Estimated by a model fitted to DFT

1. 4H-SiC (P6₃mc), complex formed by a titanium dopant on a silicon site and the potassium interstitial: surrogate HSE06 E_bind (positive means attraction) for (Ti_Si-Kᵢ)× formed from Ti_Si′ + Kᵢ• 0.96 eV
2. wurtzite ZnO, complex formed by an indium dopant on a zinc site and a molybdenum dopant on a zinc site: ML-predicted HSE06 (remark: shallow levels aren't counted) ε(3+/2+) − E_v 1.42 eV
3. Si₂N₂O (Cmc2₁), complex formed by a beryllium dopant on a silicon site and a potassium dopant on a silicon site: surrogate HSE06 E_bind (positive means attraction) for (Be_Si-K_Si)′′′ formed from Be_Si′′ + K_Si′ 0.01 eV
4. HfO2 (Pca21), W on Hf's site next to Zr on Hf's site: ML-HSE06 E_bind (positive means attraction) for (W_Hf-Zr_Hf)× formed from W_Hf× + Zr_Hf× 0 eV
5. Ga2O3 (C2/m), Zn migration by the vacancy mechanism, β-phase, on Ga's site, paired with a vacancy of Ga, charge -3: ML-r²SCAN migration barrier 2.09 eV
6. alpha-quartz SiO₂, complex formed by a gallium dopant on a silicon site and the hydrogen interstitial: estimated HSE06 (remark: shallow levels aren't counted) ε(+/0) − E_v 0.23 eV
7. beta-Si₃N₄, complex formed by a titanium dopant on a silicon site and a titanium dopant on a silicon site: ML-estimated HSE06 E_bind (positive means attraction) for E_F = E_v + E_g/2 0.09 eV
8. rutile GeO₂ (P4₂/mnm), V_O-mediated Te_O diffusion, q=+2: ML-estimated r²SCAN migration barrier 3.64 eV
9. bixbyite In2O3 (Ia-3), Mg on In's site next to S on O's site: surrogate HSE06 (remark: shallow levels aren't counted) E_c − ε(3+/+) 1.2 eV
10. rutile TiO₂ (P4₂/mnm), Reᵢ migration, q=+3: ML-predicted r²SCAN migration barrier 2.08 eV
11. A-La₂O₃, complex formed by an arsenic dopant on an oxygen site and the chromium interstitial: surrogate HSE06 E_bind (positive means attraction) for (As_O-Crᵢ)′′ formed from As_O′ + Crᵢ′ 0.5 eV
12. cubic Y₂O₃, complex formed by a nitrogen dopant on an oxygen site and the chlorine interstitial: ML-predicted HSE06 E_bind (positive means attraction) for E_F = E_v + E_g/2 0.57 eV
13. ordered ferroelectric Hf₀.₅Zr₀.₅O₂ (Pc), Nᵢ migration, q=+1: estimated r²SCAN migration barrier 1.31 eV
14. rhombohedral LaAlO₃, complex formed by a fluorine dopant on an oxygen site and the potassium interstitial: surrogate HSE06 (remark: shallow levels aren't counted) ε(2+/0) − E_v 5.3 eV
15. wurtzite AlN, complex formed by nitrogen on the aluminum site and the hydrogen interstitial: surrogate HSE06 (remark: shallow levels aren't counted) ε(2-/3-) − E_v 4.5 eV
16. zinc blende InP, complex formed by a cadmium dopant on an indium site and a zirconium dopant on an indium site: ML-predicted HSE06 E_bind (positive means attraction) for E_F = E_v + E_g/2 0.32 eV
17. ZnS (F-43m), As migration by the interstitial mechanism, zinc-blende, charge +3: surrogate r²SCAN migration barrier 1.17 eV
18. InGaZnO₄ (P2/m), complex formed by a silicon dopant on an indium site and an yttrium dopant on an indium site, ordered alloy: ML-estimated HSE06 E_bind (positive means attraction) for (Si_In-Y_In)• formed from Si_In• + Y_In× 0.2 eV
19. baddeleyite (ZrO₂), complex formed by a beryllium dopant on a zirconium site and a scandium dopant on a zirconium site: ML-predicted HSE06 E_bind (positive means attraction) for neutral defects 1.08 eV
20. wurtzite GaN, complex formed by the fluorine interstitial and interstitial nitrogen: ML-predicted HSE06 (remark: shallow levels aren't counted) ε(-/2-) − E_v 3.03 eV
21. α-Al₂O₃ (R3̄c), complex formed by an iron dopant on an aluminum site and the hydrogen interstitial: ML-HSE06 (remark: shallow levels aren't counted) ε(0/2-) − E_v 5.92 eV
22. zircon-type HfSiO₄ (I4₁/amd), Mnᵢ migration, q=+2: ML-r²SCAN migration barrier 0.33 eV
23. cubic CaF₂, complex formed by a boron dopant on a calcium site and the nickel interstitial: estimated HSE06 E_bind (positive means attraction) for (B_Ca-Niᵢ)′ formed from B_Ca′ + Niᵢ× 1.89 eV
24. zinc blende GaAs (F4̄3m), complex formed by a beryllium dopant on a gallium site and an indium dopant on a gallium site: ML-HSE06 E_bind (positive means attraction) for (Be_Ga-In_Ga)′ formed from Be_Ga′ + In_Ga× 0.02 eV